Ta2O5 (001) surface (C2/m, monoclinic) by ML-r2SCAN => ionisation energy 8.25 eV
Hf2Zr2Si4Ru (P4/nmm, tetragonal) by ML-r2SCAN => ωp 3.40 eV
BaCaTi2O6 (Pmc2_1, orthorhombic) by ML-HSE06 => estimated band gap 3.82 eV
Sc2W4Co3C3 (C2/c) by ML-r2SCAN => ωp 1.69 eV